1. orthorhombic RhInSn in Fmmm, #69: ML-r2SCAN meta-GGA shear modulus 44.8 GPa
2. orthorhombic Y2Pt2Ge3 in Cmcm, #63: ML-r2SCAN meta-GGA predicted band gap Eg 0.00 eV
3. orthorhombic NbAl4B2 in Cmc2_1, #36: ML-r2SCAN meta-GGA predicted band gap Eg 0.00 eV
4. orthorhombic Ca5Sn2P6 in Pbam, #55, Ca diffusing interstitially, ion charge: 2, path: the easiest: ML-HSE06 on a learned potential's paths migration barrier Em 0.76 eV
5. triclinic Na2Be4Sn3S2O15 in P-1, #2, temp. 300 K: ML-r2SCAN meta-GGA κ_lat without phonon-isotope scattering 1.29 W/(m K)
6. CsRb2CoRhSe11 in C2/c: ML-r2SCAN and r2SCAN+rVV10 static dielectric constant ε0 10.9
7. AlP/AlAs0.875P0.125 on AlAs0.8125P0.1875(001): ML-HSE06 + spin-orbit coupling (remark: this method failed a lab check) conduction band offset Ec(second layer) − Ec(first layer) 0.38 eV
8. orthorhombic In4CO4 in Cmc2_1, #36, V_{C}: ML-r2SCAN with HSE06 band edges (remark: further charges may be stable) acceptor ionization energy (0/−1) 1.61 eV
9. TiS3 monolayer contacted by Mo(111): ML-r2SCAN+rVV10 with HSE06 band edges (remark: this method failed a lab check) n-type Schottky barrier height 0.05 eV
10. tetragonal AgAu2SnTe4 in I-42m, #121: ML-r2SCAN+rVV10 ΔHf -0.06 eV/atom
11. orthorhombic Zn2GeO4 in Imma, #74: ML-r2SCAN meta-GGA static dielectric constant ε0 12.4
12. monoclinic AlVSiBO6 in P2_1/c, #14: ML-r2SCAN+U+rVV10 predicted band gap Eg 3.26 eV
13. FeGaBiF6 in P-42m: ML-r2SCAN+U mh* 31.0 m_0
14. monoclinic Al7BN8 in Cm, #8: ML-r2SCAN meta-GGA average linear thermal expansion coefficient at 300 K 3.7 ppm/°C
15. Y3MnAlS7 in P63: ML-r2SCAN meta-GGA (remark: without LO-TO splitting) ω_max(Γ) 482 1/cm
16. triclinic Gd3(BO3)S3 in P-1, #2: ML-r2SCAN and PBEsol static dielectric constant ε0 16.9
17. β-Lu0.75Bi1.25O3/β-Al1.5In0.5O3 on β-Al0.5Ga1.5O3(−201): an ML model of a dielectric-dependent hybrid + spin-orbit coupling (remark: this method failed a lab check) conduction band offset Ec(second layer) − Ec(first layer) 1.17 eV
18. a-Mg0.47Te0.14S0.39: ML-r2SCAN meta-GGA (remark: a learned potential made the glass) total dielectric constant (electronic + ionic) 12.2
19. P-421c Pd4S(100) on Pnma MoO3(100): ML-r2SCAN+rVV10 (remark: this method failed a lab check) interfacial work of separation 0.99 J m⁻²
20. orthorhombic Gd3NbO7(100) grown on sulvanite-type Cu3VSe4(110): ML-r2SCAN+rVV10 with HSE06 band edges (remark: 4f levels left out) valence band offset Ev(film) − Ev(substrate) -2.18 eV
21. monoclinic YTi2O5 in C2/c, #15: ML-r2SCAN+U (remark: without LO-TO splitting) ω_max(Γ) 754 1/cm
22. trigonal SrScIO6 in P-31c, #163: ML-r2SCAN meta-GGA static dielectric constant ε0 10.0
23. a-Al0.41Mg0.39La0.15Si0.05O1.33: ML-r2SCAN meta-GGA (remark: a learned potential made the glass) per-atom formation energy -3.12 eV/atom
24. orthorhombic ErRu2Si in Cmcm, #63: ML-r2SCAN meta-GGA K0 172 GPa